Surrogate-model predictions

compound	symmetry	system	theory	remark	result
bromellite (BeO)	-	B-for-Be substitution adjacent to a Na interstitial defect	surrogate DFT-HSE06	-	complex binding energy for B_Be[4-] + Na_i[+] → (B_Be-Na_i)[3-] (isolated defects minus complex) 4.13 eV
HfZrO4	Pc	B on Zr's site next to B on Zr's site, an ordered alloy	ML-estimated DFT-HSE06	shallow levels aren't counted	(0/2-) transition level above the valence band 1.57 eV